Estimates for ideal, clean interfaces

crystal	functional	remark	work of separation [J/m²]
MgCu2 (100) (Fd-3m) grown on HfTe2 (0001) (P-3m1)	estimated r2SCAN+rVV10	-	1
CoSn2 (101) (I4/mcm) grown on KLaTe2 (11-20) (R-3m)	estimated r2SCAN+rVV10	this method failed a lab check: work of separation	0.7
HfO2 (100) (Pca21) grown on BeS (110) (F-43m)	estimated r2SCAN+rVV10	-	0.9
Nb2B3 (010) (Cmcm) grown on CsBr (110) (Pm-3m)	estimated r2SCAN+rVV10	this method failed a lab check: work of separation	0.5
CoGe (001) (C2/m) grown on CuSe2 (010) (Pnnm)	estimated r2SCAN+rVV10	-	2
SrCuAs (10-10) (P63/mmc) grown on BaPbO3 (100) (Imma)	estimated r2SCAN+rVV10	-	1.6
Ni (100) (Fm-3m) grown on Pd3Sn (100) (Pm-3m)	estimated r2SCAN+rVV10	-	3.9
Hf2Te (001) (C2/m) grown on CoSi2 (111) (Fm-3m)	estimated r2SCAN+rVV10	-	1.5
Pd4S (100) (P-421c) grown on TaVO5 (100) (Pnma)	estimated r2SCAN+rVV10	this method failed a lab check: work of separation	0.7
NiTe2 (0001) (P-3m1) grown on CoSn (0001) (P6/mmm)	estimated r2SCAN+rVV10	-	1.7
TiRu (110) (Pm-3m) grown on CsAuCl3 (112) (I4/mmm)	estimated r2SCAN+rVV10	this method failed a lab check: work of separation	2.5
Bi (0001) (R-3m) grown on CaTi2O4 (001) (Cmcm)	estimated r2SCAN+rVV10	-	0.9
Cr(110) on NiSi(111) (MnP structure)	estimated r2SCAN+rVV10	this method has passed no lab check, and failed one on pairs that react	4.2
I4/mcm Ta2Ni(110) on Pnma GeSe(100)	estimated r2SCAN+rVV10	this method failed a lab check: work of separation	3.3
TaB2 (10-12) (P6/mmm) grown on Sb2Te3 (0001) (R-3m)	estimated r2SCAN+rVV10	this method failed a lab check: work of separation	1.6
HfH2 (112) (I4/mmm) grown on MoO2 (101) (P42/mnm)	estimated r2SCAN+rVV10	-	2.8